ML estimates for materials that may not exist (not simulated directly)

K2SbBr5 (#14) / ML-r2SCAN+rVV10 / bulk modulus 14.9 GPa